Estimated by a model fitted to DFT

Calculations on P63mc InN(0001)B on Cmcm CaSO4(100) with ML-r²SCAN+rVV10 yield a work of separation of 0.88 J/m^2.
Calculations on actinium (111) deposited on zirconium silicate (100) with ML-r²SCAN+rVV10 (remark: this method failed a lab check: work of separation) yield a work of separation of 1.42 J/m^2.